Machine-learning estimates for known or invented materials (not first-principles results)

Calculations on a Li-site vacancy in Li5AlS4 [Pnma, #62] with ML-r2SCAN with HSE06 band edges (remark: further charges may be stable) yield an ε(0/−) − E_v of 1.10 eV.
Calculations on N replacing Sn in Cd2SnSiAs4 [I-4, #82] with ML-hybrid DFT (HSE06) (remark: further charges may be stable) yield an ε(+/0) − E_v of 0.56 eV.
With ML-hybrid DFT (HSE06), we obtain for C2H10LaCl3O3 [P-1, #2] a predicted E_gap of 6.95 eV.
Calculations on Sr on AlN(000-1) with ML-DFT (r2SCAN) yield an interfacial energy γ of 1.36 J/m2.
Calculations on BaGaAs [P3m1, #156] with ML-G0W0 with spin-orbit coupling yield a predicted E_gap of 0.58 eV.
Calculations on Ruddlesden-Popper Ca2MnO4 [I4_1/acd, #142] with ML-DFT (r2SCAN) yield an isotopically pure average lattice thermal conductivity at 300 K (r2SCAN, BTE) of 3.9 W m-1 K-1.
With ML-r2SCAN+U, with HSE06's ε∞, we obtain for K2Mn3F8 [C2/m] a static dielectric constant of 5.98.
With ML-r2SCAN with HSE06 band edges, we obtain for CdS(0001) covered by NiSi2 (remark: this method failed a lab check) an electron injection barrier of 0.45 eV.
Calculations on the monoclinic Bi2O3(11-1)/cubic GaAs(100) interface with ML-r2SCAN+rVV10 with HSE06 band edges yield a valence-band edge of Bi2O3 above that of GaAs of -1.87 eV.
With ML-r2SCANh, we obtain for Ba12Sr4HfTi15O48 [R3m, #160] a heat of formation of -3.46 eV per atom.
With ML-r2SCAN+U, we obtain for V2(PO4)3 [P-1] a hole mass of 10.9 m0.
With an ML model of a dielectric-dependent hybrid+SOC, we obtain for NaSbO3/LaGaO3 on GdScO3(001) (remark: this method failed a lab check) a valence-band edge of NaSbO3 above that of LaGaO3 of -0.62 eV.
With ML-r2SCAN+U and HSE06, we obtain for VFe5O4F12 [P-1] a high-frequency dielectric constant ε_∞ of 3.08.
Calculations on amorphous Si-Ba-Zr-O (cation ratio Si:Ba:Zr = 66:29:5) with ML-r2SCAN+rVV10 (remark: a learned potential made the glass) yield an elastic modulus (E) of 57 GPa.
Calculations on monolayer PbI2 on Ca2N with ML-r2SCAN+rVV10 with HSE06 band edges (remark: this method failed a lab check) yield an electron injection barrier of 0.85 eV.
Calculations on Rb2CdI5 [I4mm, #107] with ML-r2SCAN+U+rVV10 yield a hole mass of 1.28 m0.